* V21Zr3Na2Te24S16 [P-3m1, #164]: ML-r2SCAN+D4 E(lowest non-FM order) − E(FM) -6 meV per magnetic atom